Mg6SeTe5 [C2/m], vacant selenium site by ML-HSE06 (remark: further charges may be stable) → E(+1/0) - E_VBM 1.54 eV
R-3 ScCl3(0001) on R-3m Ba3V2O8(0001) by ML-r2SCAN+rVV10 with HSE06 band edges → VBO (film relative to the substrate) -3.16 eV
film of cubic BeSe (110) on rhombohedral TlErS2 (0001) by ML-r2SCAN+rVV10 with HSE06 band edges (remark: 4f levels left out) → VBO (film relative to the substrate) -2.37 eV
Si0.52Mg0.26Y0.13La0.09O1.63 glass by ML-r2SCAN (remark: a learned potential made the glass) → ΔE_form -3.14 eV atom⁻¹
CrAl3Zn2O8 [R-3m] by ML-r2SCAN → effective hole mass 7.1 mₑ
AgIn(SeO4)2 [C2/m], (11-2) surface by ML-r2SCAN → surface energy per unit area 0.38 J/m2
amorphous Al45Ti39As16 oxide by an ML model of a learned potential → mass density (ρ) 3.67 g cm⁻³
Cmcm HfSi2(010) on P63/mmc YCuO2(10-10) by ML-r2SCAN+rVV10 with HSE06 band edges (remark: this method failed a lab check) → barrier height ΦBn 1.53 eV
Ga2Ca3SbAs3 [P-1] by ML-r2SCAN+rVV10 → bulk modulus 50.7 GPa
Mg2NF [I41/amd], C on N's site by ML-r2SCAN with HSE06 band edges (remark: further charges may be stable) → E(0/-1) - E_VBM 1.79 eV
SnCsSe3 [P-1], nitrogen at the selenium position, defect formation energy minimized over growth conditions by ML-r2SCAN+rVV10 with HSE06 band edges (remark: further charges may be stable) → formation energy with the Fermi level at midgap 3.34 eV
BiGaTl2Te2S2 [R-3m] by ML-r2SCAN+rVV10 (remark: without LO-TO splitting) → ω_max(Γ) 271 1/cm
La2Mg3Cu2 [C2/m], Mg and Cu on each other's sites, charge: 0 by ML-r2SCAN → formation energy of a close antisite pair 0.61 eV
Sc6Sb2N5 [P6_3/mmc], (0001) surface plane by ML-r2SCAN+rVV10 → surface energy per unit area 0.27 J/m2
Cd3SbBr2Cl [Pm] by ML-HSE06 → estimated band gap 1.28 eV
film of cubic InSb (110) on TiSiTe4 (010) (Cmc2_1) by ML-r2SCAN+rVV10 with HSE06 band edges → VBO (film relative to the substrate) 0.13 eV
GaAlHfO5 [I-4m2], vacant gallium site by an ML model of the study of a defect (r2SCAN, against HSE06's band edges, with one trapped carrier's self-interaction removed) (remark: further charges may be stable) → E_f(defect) at EF = (EV + EC)/2 for the most favorable chemical potentials 2.99 eV
CaFe2S4 [I4/m] by ML-r2SCAN → E_f -1.02 eV atom⁻¹
Sn [Fd-3m], dilute Mn solute by ML-r2SCAN → heat of solution ΔH_sol from the pure element 1.18 eV
Sr6PoSe5 [C2/m] by ML-r2SCAN+rVV10 → estimated band gap 2.29 eV
Cu45Zr55 glass by ML-r2SCAN (remark: a learned potential made the glass; the modulus is about 15% above a fully relaxed glass's) → modulus of elasticity 74 GPa
GaN (10-10) covered by Mg3La by ML-r2SCAN with HSE06 band edges (remark: this method failed a lab check) → barrier height ΦBn 0.85 eV
Li3TlGa2O6 [Pc] by ML-r2SCAN+rVV10, averaged at 300 K → mean hole effective mass mh* 3.4 mₑ
crystalline Ir3Os on amorphous SiO2 by ML-r2SCAN (remark: a learned potential made the glass; this method failed a lab check) → effective gate work function φm,eff 5.12 eV
amorphous Ge24Se57S19 by ML-r2SCAN+D3 (remark: a learned potential made the glass) → ΔE_form -0.14 eV atom⁻¹
Pm-3m LaSn3(110) on Pnma SrZrO3(010) by ML-r2SCAN+rVV10 with HSE06 band edges (remark: this method failed a lab check) → barrier height ΦBn 1.00 eV
KInAl2Te4 [I422] by ML-r2SCAN → me* 0.39 mₑ
AgScS2 [I4_1md] by ML-r2SCAN → me* 0.65 mₑ
ZnSe (001) covered by ScPd3 by ML-r2SCAN → interfacial energy σ 0.23 J/m2
Ca [Im-3m], Mg in dilute solid solution by ML-r2SCAN → heat of solution ΔH_sol from the pure element 0.31 eV
Be2Ni3Ge4 [Imm2] by ML-r2SCAN → shear modulus G 66 GPa
Cu2Pt3Ra [P6/mmm], (21-30) surface plane by ML-r2SCAN → WF 3.46 eV